## monoclinic CsFe3SO4F7 (P21)
ML-r2SCAN+U results
normalized volume derivative of the magnetic moment, (V/M)(dM/dV): 0.0

## triclinic InPbVF6 (P1)
ML-r2SCAN+U+rVV10 results
normalized volume derivative of the magnetic moment, (V/M)(dM/dV): 0.0

## tetragonal Sr2Pb2EuZn3O8 (P4/mmm)
ML-DFT-r2SCAN results
normalized volume derivative of the magnetic moment, (V/M)(dM/dV): 0.1

## cubic Cr3Ta4O12 (Im-3)
ML-DFT-r2SCAN results
normalized volume derivative of the magnetic moment, (V/M)(dM/dV): 0.2

## triclinic In2NiGaO6 (P1)
ML-r2SCAN+U results
normalized volume derivative of the magnetic moment, (V/M)(dM/dV): 1.1

## monoclinic AlVSbO6 (C2/c)
ML-r2SCAN+U results
normalized volume derivative of the magnetic moment, (V/M)(dM/dV): 0.5

## triclinic Ti4V5Fe6Pt5 (P-1)
ML-DFT-r2SCAN results
normalized volume derivative of the magnetic moment, (V/M)(dM/dV): 2.2

## cubic V6GaSn (Pm-3)
ML-DFT-r2SCAN results
normalized volume derivative of the magnetic moment, (V/M)(dM/dV): 2.5